# Values estimated by a neural network for possibly hypothetical materials

With ML-r²SCAN with hybrid band edges, we obtain for an amorphous B0.6Dy0.4O1.29N0.14/GaN gate stack (remark: a learned potential made the glass; this method failed a lab check; 4f levels left out) an electron tunneling barrier of 2.89 eV.
Calculations on Cr(110) on top of RuB2(210) with ML-r²SCAN+rVV10 (remark: this method failed a lab check) yield a W_sep of 4.18 J m-2.